Estimated by a model fitted to DFT

Hf(10-10)/V3S(101) interface
functional: estimated r²SCAN+rVV10
work of separation: 3.91 J/m²

Sr3Ti2O7(001)/LaCuOSe(102) interface
functional: estimated r²SCAN+rVV10
work of separation: 1.02 J/m²